## Au3In on diamond(110)
ML-r²SCAN with HSE06 band edges results
remark: this method failed a lab check
n-type Schottky barrier: 3.95 eV

## Ti$_2$Pd on top of β-Ga$_2$O$_3$(001)
ML-r²SCAN with HSE06 band edges results
remark: this method failed a lab check
n-type Schottky barrier: -0.11 eV

## Y on top of ZnO(000$\bar{1}$)
ML-r²SCAN with HSE06 band edges results
remark: this method failed a lab check
n-type Schottky barrier: -0.06 eV

## Pt$_2$Ge on top of CdS(0001)
ML-r²SCAN with HSE06 band edges results
remark: this method failed a lab check
n-type Schottky barrier: 0.55 eV

## RuGa on top of Ga$_2$AsSb(001)
ML-r²SCAN with HSE06 band edges results
remark: this method failed a lab check
n-type Schottky barrier: 0.20 eV

## Ru on top of SiGe(110)
ML-r²SCAN with HSE06 band edges results
remark: this method failed a lab check
n-type Schottky barrier: 0.65 eV

## ZrNi on top of Si(111), with interfacial B
ML-r²SCAN with HSE06 band edges results
remark: this method failed a lab check
n-type Schottky barrier: 0.42 eV

## NbN on Ge(001)
ML-r²SCAN with HSE06 band edges results
remark: this method failed a lab check
n-type Schottky barrier: 0.72 eV

## Ta$_2$Co on top of 6H-SiC(0001)
ML-r²SCAN with HSE06 band edges results
remark: this method failed a lab check
n-type Schottky barrier: 0.93 eV

## CuTe on top of diamond(001)
ML-r²SCAN with HSE06 band edges results
remark: this method failed a lab check
n-type Schottky barrier: 4.21 eV

## NbB on top of 4H-SiC(0001)
ML-r²SCAN with HSE06 band edges results
remark: this method failed a lab check
n-type Schottky barrier: 1.31 eV

## ZrRu2 on GaN(10-10)
ML-r²SCAN with HSE06 band edges results
remark: this method failed a lab check
n-type Schottky barrier: 0.93 eV

## YIr$_2$ on top of AlP(001)
ML-r²SCAN with HSE06 band edges results
remark: this method failed a lab check
n-type Schottky barrier: 0.48 eV

## Ti2AlC on Ge(001)
ML-r²SCAN with HSE06 band edges results
remark: this method failed a lab check
n-type Schottky barrier: 0.43 eV

## PdAs$_2$ on top of 4H-SiC(000$\bar{1}$)
ML-r²SCAN with HSE06 band edges results
remark: this method failed a lab check
n-type Schottky barrier: 1.48 eV

## Sc$_3$Si$_5$ on top of ZnO(0001)
ML-r²SCAN with HSE06 band edges results
remark: this method failed a lab check
n-type Schottky barrier: -0.60 eV

## Cr$_3$Ge on top of O-terminated diamond(001)
ML-r²SCAN with HSE06 band edges results
remark: this method failed a lab check
n-type Schottky barrier: 2.84 eV

## NbAl$_3$ on top of diamond(111)
ML-r²SCAN with HSE06 band edges results
remark: this method failed a lab check
n-type Schottky barrier: 4.35 eV

## HfMo$_2$ on top of Si(110)
ML-r²SCAN with HSE06 band edges results
remark: this method failed a lab check
n-type Schottky barrier: 0.36 eV

## ZrRu on top of Si(001)
ML-r²SCAN with HSE06 band edges results
remark: this method failed a lab check
n-type Schottky barrier: 0.31 eV

## RuO$_2$ on top of Si(001), with interfacial Ag
ML-r²SCAN with HSE06 band edges results
remark: this method failed a lab check
n-type Schottky barrier: 0.49 eV

## YSn$_3$ on top of c-BN(001)
ML-r²SCAN with HSE06 band edges results
remark: this method failed a lab check
n-type Schottky barrier: 3.46 eV

## BeCu on top of AlN(000$\bar{1}$)
ML-r²SCAN with HSE06 band edges results
remark: this method failed a lab check
n-type Schottky barrier: 2.58 eV

## NiSb$_2$ on top of β-Ga$_2$O$_3$($\bar{2}$01)
ML-r²SCAN with HSE06 band edges results
remark: this method failed a lab check
n-type Schottky barrier: 0.83 eV